HfGa2 on Ge(110) by ML-r2SCAN with HSE06 band edges (remark: this method failed a lab check) → Schottky barrier Φn 0.44 eV
Pt3Sn on AlGaSb2(001) by ML-r2SCAN with HSE06 band edges (remark: this method failed a lab check) → Schottky barrier Φn 0.51 eV